At the ML-DFT-r2SCAN level, the (102) facet of EuBi2O4Cl (P4/mmm) (from the bulk band edges) shows an IP of 5.66 eV.
According to ML-DFT-HSE06, the (010) surface of Zn2InPN4 (Pmn21) (from the bulk band edges) has an IP of 6.00 eV.
According to ML-DFT-HSE06, the (100) surface of Sr2MgHf2O7 (P-421m) (from the bulk band edges) has an IP of 6.85 eV.
At the ML-DFT-HSE06 level, the (013) facet of Gd2Mg2O5 (Pnma) (from the bulk band edges) shows an IP of 6.21 eV.
At the ML-DFT-HSE06 level, the (110) facet of YMoN3 (C2/c) (from the bulk band edges) shows an IP of 6.33 eV.
According to ML-r²SCAN+rVV10, the (101) surface of Mg7Be8GaS16 (P2) (from the bulk band edges) has an IP of 4.73 eV.
According to ML-r²SCAN+U, the (100) facet of MnSn2GeO8 (Cmmm) (from the bulk band edges) has an IP of 7.87 eV.
According to ML-DFT-HSE06, the (111) facet of PdPtBr4 (C2/c) (from the bulk band edges) has an IP of 6.75 eV.